# Values estimated by a neural network (not simulated directly)

ML-r2SCAN run on Ca4La12Si4GePd3 in C2/c, No. 15 finished: plasma frequency = 1.22 eV
ML-r2SCAN run on Ca3AlV3Ir7Pd2 in P-1 finished: plasma frequency = 2.46 eV
ML-r2SCAN run on Al2ZnSn3Pd6 in P21/m, No. 11 finished: plasma frequency = 5.08 eV
ML-r2SCAN run on MgRh2P in Cmcm, No. 63 finished: plasma frequency = 3.99 eV